A fitted model's guesses for real and hypothetical materials

Pb(111) coating on MoO3(100)
functional: ML-r²SCAN+rVV10 with HSE06 band edges
electron barrier: 0.4 eV

Rh(111) coating on ZnTiO3(0001)
functional: ML-r²SCAN+rVV10 with HSE06 band edges
electron barrier: 2.2 eV

Au(001) coating on LaPO4(010)
functional: ML-r²SCAN+rVV10 with HSE06 band edges
electron barrier: 4.3 eV

Ni(111) coating on ZrO2-terminated BaZrO3(001)
functional: ML-r²SCAN+rVV10 with HSE06 band edges
electron barrier: 1.8 eV

Zn(0001) coating on baddeleyite-structured HfO2(111)
functional: ML-r²SCAN+rVV10 with HSE06 band edges
electron barrier: 1.5 eV

TiN(001) coating on BaSO4(100)
functional: ML-r²SCAN+rVV10 with HSE06 band edges
electron barrier: 1.9 eV

TiN(001) coating on YVO4(110)
functional: ML-r²SCAN+rVV10 with HSE06 band edges
electron barrier: 0.2 eV

K(110) on SnO(001) (litharge structure)
functional: ML-r²SCAN+rVV10 with HSE06 band edges
electron barrier: -0.7 eV

Cd(0001) coating on Sn-terminated CaSnO3(010)
functional: ML-r²SCAN+rVV10 with HSE06 band edges
electron barrier: 1.1 eV

Fe(110) coating on CaMoO4(001)
functional: ML-r²SCAN+rVV10 with HSE06 band edges
electron barrier: 0.7 eV

Rh(111) on Li2SiO3(100) (lithium metasilicate structure)
functional: ML-r²SCAN+rVV10 with HSE06 band edges
electron barrier: 3.7 eV

AgMg(110) coating on SrO-terminated SrTiO3(001)
functional: ML-r²SCAN+rVV10 with HSE06 band edges
electron barrier: 0.4 eV

Pt(001) coating on anatase-structured TiO2(001)
functional: ML-r²SCAN+rVV10 with HSE06 band edges
electron barrier: 0.7 eV

CuZn(110) coating on β-gallia-structured Al2O3(100)
functional: ML-r²SCAN+rVV10 with HSE06 band edges
electron barrier: 3.0 eV

Os(0001) coating on AlPO4(10−12)
functional: ML-r²SCAN+rVV10 with HSE06 band edges
electron barrier: 3.1 eV

Bi(0001) on BaF2(111) (fluorite structure)
functional: ML-r²SCAN+rVV10 with HSE06 band edges
electron barrier: 3.9 eV

Bi(0001) coating on Sr-terminated SrHfO3(010)
functional: ML-r²SCAN+rVV10 with HSE06 band edges
electron barrier: 3.6 eV

Ir(111) coating on LiCl(110)
functional: ML-r²SCAN+rVV10 with HSE06 band edges
electron barrier: 4.4 eV

RuAl(110) on SnO2(101) (rutile structure)
functional: ML-r²SCAN+rVV10 with HSE06 band edges
electron barrier: -0.1 eV

Ni(001) coating on ZnTiO3(10−14)
functional: ML-r²SCAN+rVV10 with HSE06 band edges
electron barrier: 1.5 eV

Os(0001) coating on YPO4(100)
functional: ML-r²SCAN+rVV10 with HSE06 band edges
electron barrier: 3.9 eV

Re(0001) on La2SiO5(−101) (X1 oxyorthosilicate structure)
functional: ML-r²SCAN+rVV10 with HSE06 band edges
electron barrier: 2.6 eV

TiAl(101) coating on YOF(0001)
functional: ML-r²SCAN+rVV10 with HSE06 band edges
electron barrier: 2.1 eV

Ce(111) coating on Li3PO4(110)
functional: ML-r²SCAN+rVV10 with HSE06 band edges
electron barrier: 3.0 eV